Surrogate-model predictions

We ran ML-estimated r²SCAN+rVV10 on a Cu3Au-type HfIr<sub>3</sub> (100)/B2 NdCd (111) junction and found that its separation work is 4.18 J m-2.